Estimates for ideal, clean interfaces

We ran ML-estimated r²SCAN+rVV10 on P63/mmc NiAs(10-10) on Cmcm CaTi2O4(001) and found that its W_sep is 1.84 J/m².
When C2/m NbAs2(20-1) on Im-3m Fe(110) is calculated with ML-estimated r²SCAN+rVV10, the W_sep is 3.39 J/m².
We ran ML-estimated r²SCAN+rVV10 on P21/m TaSe3(001) on P-3m1 CaZn2P2(0001) (remark: this method failed a lab check: work of separation) and found that its W_sep is 0.52 J/m².
When La(111) on top of Y-terminated aluminium diboride-structured YB2(0001) is calculated with ML-estimated r²SCAN+rVV10 (remark: this method has passed no lab check, and failed one on pairs that react), the W_sep is 1.73 J/m².
When hexagonal LaGa2(10-11) grown on hexagonal K3Sb(10-10) is calculated with ML-estimated r²SCAN+rVV10 (remark: this method failed a lab check: work of separation), the W_sep is 0.73 J/m².
When cubic RbBr(100) grown on tetragonal Y2Ge2O7(001) is calculated with ML-estimated r²SCAN+rVV10, the W_sep is 0.56 J/m².
When Pnma TiSi(001) on P-6m2 WN(0001) is calculated with ML-estimated r²SCAN+rVV10, the W_sep is 5.14 J/m².
We ran ML-estimated r²SCAN+rVV10 on cubic Ag(110) grown on monoclinic NiPS3(001) (remark: this method failed a lab check: work of separation) and found that its W_sep is 0.82 J/m².